Estimated by a model fitted to DFT

Crystal	Symmetry	System	Functional	Remark	Result
GeO2	P3121	Mo migration by the interstitial mechanism, α-quartz, charge +3	ML-predicted r2SCAN meta-GGA	-	migration barrier 1.04 eV
ZnSe	F-43m	Ti migration by the interstitial mechanism, zinc-blende, charge +1	ML-r2SCAN meta-GGA	-	migration barrier 1.27 eV
YOF	R-3m	Mn migration by the interstitial mechanism, rhombohedral, charge +2	surrogate HSE06 hybrid DFT	-	migration barrier 2.01 eV
bixbyite indium sesquioxide	Ia-3, #206	substitutional tin on the indium site paired with antisite indium on the oxygen sublattice	estimated HSE06 hybrid DFT	-	pair binding energy ((In_O–Sn_In)⁰ from In_O¹⁻ + Sn_In¹⁺, isolated defects minus complex) 1 eV
CuAu-type In0.5Ga0.5As	-	substitutional tellurium on the arsenic site paired with substitutional silver on the gallium site, ordered alloy	ML-estimated HSE06 hybrid DFT	-	pair binding energy (neutral pair from neutral constituents, isolated defects minus complex) 1.02 eV
cubic Y2O3	Ia-3	interstitial H next to interstitial Li	ML-predicted HSE06 hybrid DFT	-	pair binding energy (neutral pair from neutral constituents, isolated defects minus complex) 4.02 eV
BN	F-43m	As on N's site next to Sb on B's site	ML-estimated HSE06 hybrid DFT	-	pair binding energy ((As_N–Sb_B)²⁻ from As_N⁰ + Sb_B²⁻, isolated defects minus complex) 0.94 eV
yttrium trifluoride	Pnma, #62	interstitial iron diffusion, orthorhombic, charge state +2	surrogate HSE06 hybrid DFT	-	migration barrier 1.53 eV
B1 magnesia	-	substitutional niobium on the magnesium site paired with substitutional gallium on the magnesium site	estimated HSE06 hybrid DFT	shallow levels aren't counted	donor level (1+/0) above Ev 5.28 eV
beta-gallia	-	interstitial lithium paired with substitutional phosphorus on the oxygen site	estimated HSE06 hybrid DFT	-	pair binding energy ((P_O–Li_i)⁴⁺ from P_O³⁺ + Li_i¹⁺, isolated defects minus complex) -0.73 eV
zirconium oxide	P42/nmc, #137	interstitial manganese diffusion, tetragonal, charge state +1	ML-estimated r2SCAN meta-GGA	-	migration barrier 2.05 eV
IGZO	P2/m, #10	substitutional tin on the zinc site paired with substitutional boron on the gallium site, ordered alloy	ML-HSE06 hybrid DFT	-	pair binding energy (Fermi energy at the valence band edge, isolated defects minus complex) 0.03 eV
C	Fd-3m	Mg on C's site next to interstitial K	surrogate HSE06 hybrid DFT	-	pair binding energy ((Mg_C–K_i)⁰ from Mg_C¹⁻ + K_i¹⁺, isolated defects minus complex) 2.74 eV
cubic Sc2O3	Ia-3	Ca on Sc's site next to a vacancy of Sc	estimated HSE06 hybrid DFT	shallow levels aren't counted	double acceptor level (1-/2-) below Ec 3.68 eV
ordered Hf0.5Zr0.5O2	Pc, #7	substitutional tungsten on the hafnium site paired with substitutional calcium on the zirconium site, ordered alloy	estimated HSE06 hybrid DFT	-	pair binding energy (Fermi energy at mid-gap, isolated defects minus complex) 0.93 eV
wurtzite gallium(III) nitride	P63mc, #186	interstitial copper paired with substitutional boron on the gallium site	ML-estimated HSE06 hybrid DFT	shallow levels aren't counted	double donor level (2+/1+) above Ev 0.81 eV
WSe2	P63/mmc	vanadium migration by the interstitial mechanism, bulk 2H, charge +2	ML-estimated r2SCAN meta-GGA	-	migration barrier 1.48 eV
theta-aluminium oxide	C2/m, #12	substitutional zirconium on the aluminum site paired with substitutional hafnium on the aluminum site	ML-estimated HSE06 hybrid DFT	-	pair binding energy ((Hf_Al–Zr_Al)¹⁻ from Hf_Al¹⁻ + Zr_Al⁰, isolated defects minus complex) 1.43 eV
zinc-blende GaAs	F-43m	Li on Ga's site next to interstitial Li	ML-predicted HSE06 hybrid DFT	-	pair binding energy ((Li_Ga–Li_i)¹⁻ from Li_Ga²⁻ + Li_i¹⁺, isolated defects minus complex) 0.97 eV
disilicon dinitride oxide	Cmc21, #36	interstitial hydrogen paired with substitutional copper on the silicon site	ML-predicted HSE06 hybrid DFT	-	pair binding energy (Fermi energy at the conduction band edge, isolated defects minus complex) -1.21 eV
hafnium dioxide	Pca21, #29	interstitial iron paired with an oxygen vacancy defect	ML-estimated HSE06 hybrid DFT	-	pair binding energy ((Vac_O–Fe_i)¹⁻ from Vac_O¹⁻ + Fe_i⁰, isolated defects minus complex) 1.13 eV
4H-silicon carbide	P63mc, #186	substitutional beryllium on the carbon site paired with substitutional aluminum on the silicon site	ML-HSE06 hybrid DFT	-	pair binding energy ((Al_Si–Be_C)¹⁺ from Al_Si⁰ + Be_C¹⁺, isolated defects minus complex) 1.34 eV
wurtzite beryllia	P63mc, #186	substitutional nitrogen on the oxygen site paired with substitutional magnesium on the beryllium site	ML-HSE06 hybrid DFT	shallow levels aren't counted	transition level (1-/3-) above Ev 9.47 eV
diamond cubic Si	Fd-3m	Ag on Si's site next to interstitial Na	ML-estimated HSE06 hybrid DFT	shallow levels aren't counted	double acceptor level (1-/2-) above Ev 1.14 eV
ZnTe	F-43m	Al on Zn's site next to Zr on Zn's site	ML-HSE06 hybrid DFT	shallow levels aren't counted	transition level (3+/1+) below Ec 1.28 eV
calcium fluoride	Fm-3m, #225	interstitial antimony diffusion, fluorite-type, charge state +1	surrogate HSE06 hybrid DFT	-	migration barrier 1.09 eV
zincblende indium(III) phosphide	F-43m, #216	interstitial hydrogen paired with substitutional aluminum on the indium site	surrogate HSE06 hybrid DFT	-	pair binding energy (Fermi energy at mid-gap, isolated defects minus complex) 0.15 eV
wurtzite AlN	P63mc	Fe on Al's site next to La on Al's site	ML-predicted HSE06 hybrid DFT	-	pair binding energy (Fermi energy at mid-gap, isolated defects minus complex) 0.2 eV
tantalum monocarbide	Fm-3m, #225	migration of the Re_Ta–Vac_Ta pair, rock-salt	ML-predicted r2SCAN meta-GGA	-	migration barrier 5.03 eV
zirconium orthosilicate	I41/amd, #141	interstitial bromine diffusion, zircon-type, charge state -1	ML-estimated HSE06 hybrid DFT	-	migration barrier 0.14 eV
zinc-blende GaSb	F-43m	Ca on Ga's site next to a vacancy of Ga	ML-estimated HSE06 hybrid DFT	-	pair binding energy (neutral pair from neutral constituents, isolated defects minus complex) 0.51 eV
cubic BAs	F-43m	vacancy of As next to interstitial Cl	ML-estimated HSE06 hybrid DFT	shallow levels aren't counted	donor ionization energy (1+/0) 1.53 eV